Estimates for ideal, clean interfaces

| crystal | theory | remark | work of separation [J/m²] |
|---|---|---|---|
| bcc Cr(111) grown on fcc Co(111) | ML-r²SCAN+rVV10 | - | 4.4 |
| rhombohedral BiFeO3(11-20) grown on perovskite GdGaO3(001) | ML-r²SCAN+rVV10 | - | 3.3 |
| δ-MoN-structured MoN(0001)/Sc(0001) interface | ML-r²SCAN+rVV10 | this method has passed no lab check, and failed one on pairs that react | 5.3 |
| fluorite-structured CoSi2(110)/Au(001) interface | ML-r²SCAN+rVV10 | this method has passed no lab check, and failed one on pairs that react | 2.7 |
| cubic Rb2PtCl6(110) grown on monoclinic ZrS3(001) | ML-r²SCAN+rVV10 | - | 0.2 |
| tetragonal MnIr(110) grown on cubic Cu3TaSe4(110) | ML-r²SCAN+rVV10 | this method failed a lab check: work of separation | 1.9 |
| rock-salt HoS(100) grown on rhombohedral As(0001) | ML-r²SCAN+rVV10 | - | 0.9 |
| monoclinic MoO2(100) grown on wurtzite-derived Zn2PN3(100) | ML-r²SCAN+rVV10 | this method failed a lab check: work of separation | 2.2 |